Estimates from a network trained on simulations for real and hypothetical materials (not calculations).

Within ML-r2SCAN+rVV10 with HSE06 band edges, P-62m TaN(10-10) on P63/mmc Al5C3N(0001) (remark: this method failed a lab check) is found to have an electron barrier of 0.6 eV. PaNa2S3 in C2/m was studied in ML-r2SCAN (remark: without LO-TO splitting), where its highest zone-center phonon equals 301 cm⁻¹.